Estimates from a network trained on simulations for possibly hypothetical materials (not first-principles results):

Crystal, Method, Unrelaxed work of separation [J/m²]
monolayer MoTe2 on Pb(111), ML-r2SCAN+rVV10, 0.43
single-layer MoSi₂N₄ supported on NbS₂, ML-r2SCAN+rVV10, 0.32
single-layer PtSe₂ supported on Tl(101̄0), ML-r2SCAN+rVV10, 0.53
single-layer SnSe supported on Nb(100), ML-r2SCAN+rVV10, 4.55
monolayer GeSe on Pt(111), ML-r2SCAN+rVV10, 2.17
single-layer MoSSe (Se side down) supported on Ni(111), ML-r2SCAN+rVV10, 1.20
single-layer Sb₂Te₃ supported on NiAl(110), ML-r2SCAN+rVV10, 1.02
single-layer GeSe supported on Rh(111), ML-r2SCAN+rVV10, 2.42
single-layer WSSe (Se side down) supported on RuAl(110), ML-r2SCAN+rVV10, 1.12
single-layer SnS supported on Pd(110), ML-r2SCAN+rVV10, 3.01
single-layer MoSSe (Se side down) supported on HfN(100), ML-r2SCAN+rVV10, 1.19
single-layer SnSe₂ supported on Co(0001), ML-r2SCAN+rVV10, 3.30
single-layer WSi₂N₄ supported on Pt(111), ML-r2SCAN+rVV10, 0.56
single-layer MoS₂ supported on W(100), ML-r2SCAN+rVV10, 2.83
single-layer WSi₂N₄ supported on TiS₂, ML-r2SCAN+rVV10, 0.30
single-layer BiOBr supported on Ca₂N, ML-r2SCAN+rVV10, 1.56
single-layer SnO supported on HfTe₂, ML-r2SCAN+rVV10, 0.20
monolayer PdSe2 on Pd(100), ML-r2SCAN+rVV10, 1.92
single-layer Sb₂Te₃ supported on TiTe₂, ML-r2SCAN+rVV10, 0.26
single-layer MoSi₂N₄ supported on TaN(100), ML-r2SCAN+rVV10, 0.85
single-layer WS₂ supported on ZrTe₂, ML-r2SCAN+rVV10, 0.27
single-layer MoSi₂N₄ supported on Nb₂CS₂, ML-r2SCAN+rVV10, 0.33
single-layer ZrS₃ supported on AuAl₂(111), ML-r2SCAN+rVV10, 1.83
single-layer GeSe supported on ZrC(100), ML-r2SCAN+rVV10, 1.03